These calculated values have been blurred a little, so none is exact

alpha-Al₂O₃ (No. 167), C_O-Ti_Al associate; approximate hybrid DFT (HSE06); pair binding energy (neutral defects, isolated defects minus complex): 2.02 eV
m-HfO₂, Ti_Hf-Nᵢ associate; approximate hybrid DFT (HSE06) (remark: Ti_Hf–N_i can rearrange into a lower defect; N_i can rearrange into a lower defect); pair binding energy ((Ti_Hf–Nᵢ)⁺¹ from Ti_Hf⁰ + Nᵢ⁺¹, isolated defects minus complex): 0.81 eV
alpha-quartz SiO₂, Ge_Si-Cuᵢ associate; approximate hybrid DFT (HSE06); pair binding energy ((Ge_Si–Cuᵢ)⁺² from Ge_Si⁰ + Cuᵢ⁺², isolated defects minus complex): 0.79 eV
zinc-blende BN (No. 216), Cuᵢ migration, q = +1; approximate DFT (r2SCAN); 3D migration barrier: 0.58 eV
β-Ga₂O₃ (No. 12), Wᵢ migration, q = +6; approximate DFT (r2SCAN) (remark: r2SCAN's barrier changed by +0.30 eV from the smaller supercell to the larger, so it may not be converged in the cell's size; The r2SCAN search in 90 sites also met a path whose top is at only about 1.7 eV); E_m along [0 1 0]: 2.62 eV
Si, Se_Si-Fᵢ associate; approximate hybrid DFT (HSE06); pair binding energy (Fermi level at the conduction band minimum, isolated defects minus complex): 0.64 eV
m-ZrO₂, Al_Zr-C_O associate; approximate hybrid DFT (HSE06); pair binding energy ((Al_Zr–C_O)⁻³ from Al_Zr⁻¹ + C_O⁻², isolated defects minus complex): -0.25 eV
AlN, Cᵢ migration, q = -2; approximate DFT (r2SCAN) (remark: In r2SCAN a form with the displaced host atom further from the guest, or the host further rearranged, lies up to 0.1 eV below the lowest compact form); 3D migration barrier: 2.02 eV